Learned estimates of DFT results for known or invented materials (not calculations)

With ML-r²SCAN+rVV10 with HSE06 band edges, we obtain for the β-NaFeO2-type MgSiN2 (100)–Sn (100) interface an n-type Schottky barrier of 3.16 eV.

With ML-r²SCAN with hybrid band edges, we obtain for amorphous La0.9Ca0.1O1.24N0.14 on GaN (remark: a learned potential made the glass; this method failed a lab check) a conduction-edge offset (La0.9Ca0.1O1.24N0.14 minus GaN) of 1.08 eV.